At the ML-DFT-r2SCAN level, Sr2NdNbO6(111) (No. 12) (remark: 4f levels left out) shows a predicted gap at face of 3.48 eV.